Estimates for ideal, clean interfaces

P4/mmm FePt(001) on P21/m Pt6Si5(001) / estimated r²SCAN+rVV10 / work of separation 4.57 J/m²
I-42d CuInSe$_2$(103) with a Pmmm KAuO$_2$(001) overlayer / estimated r²SCAN+rVV10 / work of separation 0.43 J/m²
Pm-3m YZn(111) on R3m MoS2(0001) / estimated r²SCAN+rVV10 (remark: this method failed a lab check: work of separation) / work of separation 1.44 J/m²
Cu(111)–PdCoO$_2$(01−12) interface / estimated r²SCAN+rVV10 (remark: this method has passed no lab check, and failed one on pairs that react) / work of separation 2.13 J/m²
Fm-3m NiSi$_2$(111) with a Pm-3m Fe$_4$N(110) overlayer / estimated r²SCAN+rVV10 / work of separation 3.43 J/m²
Pm-3m NbRh$_3$(111) with a P6$_3$/mmc Dy(0001) overlayer / estimated r²SCAN+rVV10 / work of separation 3.94 J/m²
Pm-3m KZnF$_3$(100) with a Pnnm FeSe$_2$(101) overlayer / estimated r²SCAN+rVV10 / work of separation 0.59 J/m²
Fdd2 Ag$_2$O$_3$(110) with a P6$_3$/mmc SrIn$_2$P$_2$(0001) overlayer / estimated r²SCAN+rVV10 / work of separation 3.34 J/m²
P21212 Pd7Se4(010) on Pnma Ca2SiO4(100) / estimated r²SCAN+rVV10 (remark: this method failed a lab check: work of separation) / work of separation 1.08 J/m²
P3$_2$21 SiO$_2$(01-11) with a Fm-3m Co$_2$MnGa(110) overlayer / estimated r²SCAN+rVV10 (remark: this method failed a lab check: work of separation) / work of separation 1.71 J/m²
Fm-3m TaC(100) with a P4$_2$/mnm RuO$_2$(100) overlayer / estimated r²SCAN+rVV10 / work of separation 2.25 J/m²
Pm-3m SrTl(111) on Pnnm NiSb2(010) / estimated r²SCAN+rVV10 / work of separation 1.74 J/m²
Cmcm HfSi$_2$(010) with an I4/mcm Zr$_2$Ni(101) overlayer / estimated r²SCAN+rVV10 / work of separation 4.18 J/m²
C2/m Ni$_3$Sn$_4$(100) with a P6$_3$/mmc Tl(0001) overlayer / estimated r²SCAN+rVV10 / work of separation 1.82 J/m²
Pm-3m VRh$_3$(110) with a Pm-3m RuAl(100) overlayer / estimated r²SCAN+rVV10 / work of separation 5.53 J/m²
I41md TaP(101) on F-43m CdTe(110) / estimated r²SCAN+rVV10 (remark: this method failed a lab check: work of separation) / work of separation 1.3 J/m²